Surrogate-model predictions

| Formula | Space group | System | Method | Result |
|---|---|---|---|---|
| 4H-SiC | - | -2 state of the Hf_Si–V_Si complex | ML-predicted r2SCAN | diffusion barrier 3.56 eV |
| HfO2 | Pca21 | Co migration by the interstitial mechanism, polar orthorhombic, charge +2 | ML-predicted r2SCAN | migration energy 2.68 eV |
| rhombohedral LiTaO3 | - | Re(i)^+1 | ML-r2SCAN | long-range migration barrier 1.66 eV |
| AlN | - | Sb interstitial with charge +3, wurtzite | surrogate r2SCAN | migration barrier 2.11 eV |
| Cu2O | Pn-3m | Cr on interstitial sites carrying total charge +1, cuprite | ML-estimated r2SCAN | energy barrier for diffusion (excluding formation) 0.57 eV |
| hexagonal La2O3 | - | Lu on the La site paired with a La vacancy, q = -3 | ML-predicted HSE06 | hopping barrier for long-range diffusion 1.93 eV |
| CdTe | F-43m | migration of interstitial F, zinc-blende, charge +1 | ML-estimated r2SCAN | hopping barrier for long-range diffusion 0.72 eV |
| rock-salt MgO | - | Fe_Mg bound to a nearest-neighbour Mg vacancy, q = -3 | ML-estimated r2SCAN | activation energy for migration 1.81 eV |
| Al2O3 | - | Te_int [+2], corundum | ML-estimated r2SCAN | activation energy for migration 2.45 eV |
| Si2N2O | Cmc21 | Ru migration by the interstitial mechanism, orthorhombic, charge 0 | ML-estimated HSE06 | migration energy 0.74 eV |
| orthorhombic NiSi | - | Ni-site Ca with an adjacent Ni vacancy | estimated r2SCAN | long-range migration barrier 2.25 eV |
| C | - | Cl_int(0), diamond-cubic | surrogate r2SCAN | energy barrier for diffusion (excluding formation) 1.84 eV |